Mg<sub>6</sub>Fe<sub>7</sub>Ag<sub>2</sub>SnRh in P-1; ML-DFT-r2SCAN; bulk modulus 90 GPa
tetragonal ScVO<sub>4</sub>(100) covered by orthorhombic Cu<sub>2</sub>ZnSiS<sub>4</sub>(010); ML-r2SCAN+rVV10 with HSE06 band edges; valence offset (film less substrate) 2.97 eV
Sr3Si2As4 in C2/c, Cr on As's site; ML-DFT-HSE06 (remark: further charges may be stable); transition level above valence band (+1/0) 0.33 eV
melt-quenched amorphous Na<sub>2</sub>O–CaO (70.9 mol% Na<sub>2</sub>O, 29.1 mol% CaO); ML-DFT-r2SCAN (remark: a learned potential made the glass); static dielectric constant 9.7
Pb(001) on top of SnO2-ended BaSnO<sub>3</sub>(001) (cubic perovskite structure); ML-r2SCAN+rVV10 (remark: this method failed a lab check); work of separation 0.86 J/m²
GaAs/GaP<sub>0.75</sub>Sb<sub>0.25</sub> heterostructure, strained to GaAs (110); ML-HSE06 with spin–orbit coupling (remark: this method failed a lab check); electron barrier from the first layer into the second 0.29 eV
NiAl(110) on Ga2O3(01−12) (corundum structure); ML-r2SCAN+rVV10 with HSE06 band edges; electron barrier 0.92 eV
Zn<sub>2</sub>SiGeAs<sub>4</sub> in I-4; ML-GW (G₀W₀@r2SCAN); predicted band gap 1.53 eV
Y<sub>4</sub>ScAl<sub>3</sub>O<sub>12</sub> in R-3; ML-DFT-r2SCAN; mean linear thermal expansion at 300 K 7.3 ppm/K
Pnma ZrGe(010) on P21/c As2Se3(010); ML-r2SCAN+rVV10 with HSE06 band edges (remark: this method failed a lab check); electron barrier 1.07 eV
LiLaS2 in I41/amd, (101) surface; ML-r2SCAN+rVV10; surface energy 0.58 J/m²
Sc(0001) on top of GaN(10−10) (wurtzite structure); ML-r2SCAN+rVV10 (remark: this method failed a lab check); work of separation 3.45 J/m²
Tl(0001) on top of Nb-ended NbB<sub>2</sub>(0001) (aluminium diboride structure); ML-r2SCAN+rVV10 (remark: this method failed a lab check); work of separation 2.41 J/m²
Rh<sub>2</sub>Pd<sub>2</sub>Ti in C2/c, single Ti ↔ Pd site swap, charge: 0; ML-DFT-r2SCAN; energy to exchange two nearby atoms 0.50 eV
(101)-oriented MnPtGe surface in Pnma; ML-RPBE; adsorption energy of N by RPBE 0.52 eV
β-AlIn<sub>0.5</sub>Ga<sub>0.5</sub>O<sub>3</sub>/β-In<sub>0.25</sub>Ga<sub>1.75</sub>O<sub>3</sub> heterostructure, strained to β-Al<sub>0.5</sub>Ga<sub>1.5</sub>O<sub>3</sub> (−201); an ML model of a dielectric-dependent hybrid with spin–orbit coupling (remark: this method failed a lab check); electron barrier from the first layer into the second -0.30 eV